A fitted model's guesses for real and hypothetical materials (not first-principles results):

When Y2SnF8 (C2/m) is calculated with ML-DFT (r2SCAN), the universal anisotropy index is 1.70.

When GaP2 (Pnma) is calculated with ML-DFT (r2SCAN), the universal anisotropy index is 0.56.